Surrogate-model predictions

## Pnma NiSi(011) on Pnma IrGe(001)
ML-r2SCAN+rVV10 results
work of separation: 2.8 J/m^2

## Pnma Ni3B(010) on Im-3m V(110)
ML-r2SCAN+rVV10 results
work of separation: 5.7 J/m^2

## hexagonal Cd(10-11) grown on orthorhombic RbO(011)
ML-r2SCAN+rVV10 results
remark: this method failed a lab check: work of separation
work of separation: 0.4 J/m^2

## cubic NaF(100) grown on cubic Cu3TaSe4(110)
ML-r2SCAN+rVV10 results
work of separation: 0.4 J/m^2

## I4/mmm Bi2O2Te(103) on F-43m GaSb(110)
ML-r2SCAN+rVV10 results
work of separation: 0.7 J/m^2

## Ta-terminated ε-Fe2N-type Ta2N(0001) with a Pt(111) overlayer
ML-r2SCAN+rVV10 results
remark: this method has passed no lab check, and failed one on pairs that react
work of separation: 6.5 J/m^2

## cubic Pt(111) grown on hexagonal TiSe(10-10)
ML-r2SCAN+rVV10 results
work of separation: 3.4 J/m^2

## hexagonal NbGe2(0001) grown on hexagonal CdSe(0001)A
ML-r2SCAN+rVV10 results
remark: this method failed a lab check: work of separation
work of separation: 1.1 J/m^2